Within ML-HSE, C10H9N (space group P21/c) is found to have a predicted band gap of 3.74 eV.

K₂PbZn₂S₄ (space group No. 12) was studied in ML-HSE, where its predicted band gap equals 2.43 eV.

C3ThN2 (space group C2/m) was studied in ML-HSE, where its predicted band gap equals 3.15 eV.

Zn₂Ge₁₅P₂S (space group No. 115) was studied in ML-HSE, where its predicted band gap equals 0.59 eV.

GaB3Te2As5 (space group P21/c) was studied in ML-HSE, where its predicted band gap equals 1.30 eV.

Within ML-HSE, NiV₂O₆ (nickel metavanadate) (space group No. 60) is found to have a predicted band gap of 3.05 eV.

Rb₂VNpTe₄ (space group No. 10) was studied in ML-HSE, where its predicted band gap equals 0.33 eV.

Na2YReN4 (space group I212121) was studied in ML-DD-RSH-CAM with spin-orbit coupling, where its predicted band gap equals 3.39 eV.

Ba2NbAlCs5 (space group Cmc21) was studied in ML-HSE, where its predicted band gap equals 0.00 eV.

Cs₃BaZrSbTe₃ (space group No. 14) was studied in ML-HSE, where its predicted band gap equals 2.06 eV.

CuPdRh₂O₆ (space group No. 65) was studied in ML-HSE, where its predicted band gap equals 0.00 eV.

Within ML-DD-r2SCANH with spin-orbit coupling, NaCdGaTe3 (space group I-42d) is found to have a predicted band gap of 2.11 eV.

Within ML-HSE, CsK2Ca2Br7 (space group I4/mmm) is found to have a predicted band gap of 5.50 eV.

Within ML-HSE, Ga₃Cu₃Ag₅Br₂₀ (space group No. 187) is found to have a predicted band gap of 0.32 eV.

Within ML-DD-RSH-CAM with spin-orbit coupling, CHN₅O₃ (space group No. 9) is found to have a predicted band gap of 7.08 eV.

BiErSi₄ (space group No. 65) was studied in ML-QSGW (remark: 4f levels left out), where its predicted band gap equals 0.08 eV.

Within ML-GW (G₀W₀@r2SCAN), Y₅ScCu₂Si₃S₁₆ (space group No. 26) is found to have a predicted band gap of 2.70 eV.

Within ML-HSE, KAlCu₂O₄ (space group No. 123) is found to have a predicted band gap of 2.94 eV.

Within ML-HSE, BaSrAl₅Au₃ (space group No. 72) is found to have a predicted band gap of 0.00 eV.

C9H10N2S (space group P-1) was studied in ML-HSE, where its predicted band gap equals 3.64 eV.

CdGd₂BeO₅ (space group No. 62) was studied in ML-HSE, where its predicted band gap equals 4.03 eV.

TiNi₁₅O₂₄ (space group No. 1) was studied in ML-HSE, where its predicted band gap equals 1.35 eV.

CsRbSn₂P₂ (space group No. 26) was studied in ML-HSE, where its predicted band gap equals 1.28 eV.

Hg₈Mg₃VSe₁₂ (space group No. 1) was studied in ML-HSE, where its predicted band gap equals 0.33 eV.

Rb₂RuO₄ (rubidium ruthenate) (space group No. 62) was studied in ML-HSE, where its predicted band gap equals 2.75 eV.

Within ML-HSE, CdZn5Se4 (space group R-3m) is found to have a predicted band gap of 0.00 eV.

CaNi₃O₄ (space group No. 221) was studied in ML-HSE, where its predicted band gap equals 3.59 eV.

Within ML-HSE, C8H20N2O4 (space group P-1) is found to have a predicted band gap of 6.80 eV.

Cd₃Si₂SO₁₀ (space group No. 2) was studied in ML-HSE, where its predicted band gap equals 4.38 eV.

Within ML-HSE, LaSe₂F (space group No. 74) is found to have a predicted band gap of 0.20 eV.

BaHfN2 (space group P4/nmm) was studied in ML-G0W0 with spin-orbit coupling, where its predicted band gap equals 2.37 eV.

Within ML-HSEsol, Ca3ZnTe4 (space group P-4m2) is found to have a predicted band gap of 2.43 eV.